Estimated by a model fitted to DFT

compound & symmetry & system & functional & binding energy (positive if they attract) (C_O(-2) + vanadium_i(-3) → C_O–vanadium_i(-5)) [eV] \\
\hline
HfO2 & Pca21 & C on O's site next to interstitial vanadium (V, which isn't a vacancy) & estimated HSE06 & -0.33 \\